# Surrogate-model predictions for known or invented materials

According to ML-r2SCAN, Y₇InAg₈O₁₆ (P2₁/m) (remark: without LO-TO splitting) has a highest optical phonon frequency at Γ of 643 cm^-1.